Estimated by a model fitted to DFT

At the estimated HSE06 level, calcium replacing a germanium atom beside a beryllium atom occupying a germanium site in quartz-type GeO2 shows a binding energy associated with Be_Ge(-1) + Ca_Ge(-2) → Be_Ge–Ca_Ge(-3) of -0.3 eV.

According to surrogate HSE06, Al occupying one In site directly beside Sc substituting for In in cubic InP in F-43m has a binding energy in the neutral charge state of -0.04 eV.